a-Al0.93Si0.07O0.61N0.61 by ML-DFT (r2SCAN) (remark: a learned potential made the glass) => static dielectric constant 9.4
GeO (germanium(II) oxide) (#29), aluminum at the germanium position (AlGe) by ML-r2SCAN+rVV10 with HSE06 band edges (remark: further charges may be stable) => transition level ε(0/-) measured from the VBM 1.37 eV
interface of PbZrO3 with LaInO3 on BaSnO3(001) by an ML model of a dielectric-dependent hybrid+SOC (remark: this method failed a lab check) => conduction band lineup (LaInO3 measured from PbZrO3) 0.65 eV
Tl2Ni3F8 (C2/m) by ML-r2SCAN+U => effective mass of a hole (m*_h) 2.71 m₀
film of CoAl(111) on WB2(0001) by ML-r2SCAN+rVV10 (remark: this method failed a lab check) => interface separation energy 5.36 J/m2
Zn5Mn4Au (#123), Au/Mn site exchange, charge: 0 by ML-DFT (r2SCAN) => formation energy of a pair of neighbouring anti-site defects -0.02 eV
interface of CaSnO3 with YScO3 on K0.5Ag0.5NbO3(001) by an ML model of a dielectric-dependent hybrid+SOC (remark: this method failed a lab check) => valence band lineup (CaSnO3 measured from YScO3) -0.94 eV
SiSe2 (P21/c), Pd on Se's site by ML-hybrid DFT (HSE06) (remark: further charges may be stable) => transition level ε(+/0) measured from the VBM 0.54 eV
Mg8TeSe7 (#216) by ML-DFT (r2SCAN) => average linear thermal expansion coefficient at room temperature 5.8 ×10⁻⁶ K⁻¹
BaGeO3 (barium metagermanate) (#15), potassium at the barium position (KBa) by ML-r2SCAN with HSE06 band edges (remark: further charges may be stable) => transition level ε(0/-) measured from the VBM 1.51 eV
Cr9Si7 (#149), (0001) facet by ML-DFT (r2SCAN) => work function φ 4.14 eV
As4Se5 (#33) by ML-G0W0 with spin-orbit coupling => predicted E_g 2.19 eV
a-ZrO2–TeO2 (77 mol% ZrO2, 23 mol% TeO2) by ML-DFT (r2SCAN) (remark: a learned potential made the glass) => static dielectric constant 21.3
In2TeS (#187), neutral vacancy on the tellurium sublattice (VTe), Te-rich by ML-r2SCAN+rVV10 => defect formation enthalpy ΔH_f 1.78 eV
a-Zr0.59Al0.23Si0.12Hf0.06O1.02N0.58 by ML-DFT (r2SCAN) (remark: a learned potential made the glass) => static dielectric constant 20.7
LiTm2PS2 (P-3m1) by ML-r2SCAN and r2SCAN+rVV10 => ε_s 22.6
RuGa/BP(110) by ML-r2SCAN with HSE06 band edges (remark: this method failed a lab check) => n-type Schottky barrier 1.44 eV
Bi(0001) bonded to LiTaO3(10−10) (lithium niobate structure) by ML-r2SCAN+rVV10 with HSE06 band edges => n-type Schottky barrier 1.58 eV
a-HfO2 with a crystalline Ti3Nb overlayer, with 4.5 interfacial O atoms per nm² by ML-DFT (r2SCAN) (remark: a learned potential made the glass) => work of adhesion W_ad for rigid separation 3.82 J/m2
LaNbO4 (Cmc21), neutral Nb vacancy, Nb-rich by ML-DFT (r2SCAN) => defect formation enthalpy ΔH_f 13.90 eV
I-4 ZnGa2Se4(100) on I4/mmm K2MgH4(001) by ML-r2SCAN+rVV10 with HSE06 band edges => valence band lineup (ZnGa2Se4 measured from K2MgH4) -1.82 eV
RbAg2TaS4 (Ama2) by ML-r2SCAN+rVV10 => effective mass of a hole (m*_h) 1.37 m₀
amorphous Al68As32 oxide by ML-DFT (r2SCAN) (remark: a learned potential made the glass) => static dielectric constant 8.7
BaCuAuGa2 (#129) by ML-DFT (r2SCAN) => Drude plasma frequency 4.53 eV
AlF3(01-12)/TiO2(101) [I41/amd] junction by ML-r2SCAN+rVV10 with HSE06 band edges => valence band lineup (AlF3 measured from TiO2) -2.93 eV
a-(MgO)0.592(La2O3)0.218(Sc2O3)0.19 by ML-hybrid DFT (HSE06) (remark: a learned potential made the glass) => predicted band gap E_g including band-tail states 4.80 eV
a-Si7As11Se82 (at.%) by an ML model of a learned potential => density 3.92 g cm⁻³
Pt2Ga3/CdS(0001) by ML-r2SCAN with HSE06 band edges (remark: this method failed a lab check) => n-type Schottky barrier 0.30 eV
Ba2Sc2Bi3 (#166) by ML-r2SCAN+rVV10 => bulk modulus B_0 30.3 GPa
BaCuN2O7 (#2) by ML-hybrid DFT (HSE06) => electronic part of the relative permittivity (ε_el) 2.77
Mg3NbAlMo4N9 (P63mc), (11-20) surface by ML-DFT (r2SCAN) => E_surf 2.50 J/m2
MgCoSb6 (#12) by ML-r2SCAN+rVV10 => predicted E_g 0.00 eV